Machine-learning estimates, not calculations

According to ML-predicted r²SCAN+rVV10, the spinel ZnCr₂O₄(100)/tetragonal BaTiO₃(100) interface has a work of separation of 2.05 J/m². According to ML-predicted r²SCAN+rVV10, the cubic LaRh₂(100)/cubic Cu₃Au(100) interface has a work of separation of 3.5 J/m². At the ML-predicted r²SCAN+rVV10 level, the β-Co(110)/hexagonal CdS(10-10) interface (remark: this method failed a lab check: work of separation) shows a work of separation of 1.72 J/m². According to ML-predicted r²SCAN+rVV10, the L12 TmIn₃(100)/rhombohedral CdCN₂(01-12) interface (remark: this method failed a lab check: work of separation) has a work of separation of 1.1 J/m².